triclinic FrClSe2·3H2O (space group P-1, no. 2) / ML-r2SCAN and r2SCAN+rVV10 / static relative permittivity 6.02
tetragonal B2GaSb3 (space group I-4m2, no. 119) / ML-r2SCAN and r2SCAN+rVV10 / static relative permittivity 14.1
triclinic In2Ti3Sc2O12 (space group P-1, no. 2) / ML-r²SCAN / static relative permittivity 30.1
monoclinic La7B7Mo6Br2O26 (space group P2, no. 3) / ML-r2SCAN+U and HSE06 / static relative permittivity 13.8
hexagonal BP (space group P-6m2, no. 187) / ML-r²SCAN / static relative permittivity 8.8
monoclinic SnCa4Se4S (space group C2/m, no. 12) / ML-r2SCANh / static relative permittivity 23.9
tetragonal GaLiS2 (space group I-42d, no. 122) / ML-r2SCANh / static relative permittivity 7.2
monoclinic SrF3 (space group P2_1/m, no. 11) / ML-PBEsol+U / static relative permittivity 11.8
triclinic Al4NbTiBa2O12 (space group P1, no. 1) / ML-r²SCAN / static relative permittivity 12.1
trigonal Mg2OCN2 (space group P3m1, no. 156) / ML-r²SCAN / static relative permittivity 7.5
trigonal Sr2GeO3 (space group P3, no. 143) / ML-r2SCAN and HSE06 / static relative permittivity 11.5
monoclinic Zr3O5 (space group Cc, no. 9) / ML-r2SCAN+U, with HSE06's ε∞ / static relative permittivity 27.0